Estimated by a model fitted to DFT

{"formula": "HfSiO4", "sg": "I41/amd", "case": "interstitial N atoms carrying total charge -1, zircon-type", "xc": "estimated r2SCAN", "migration barrier [eV]": 1.23}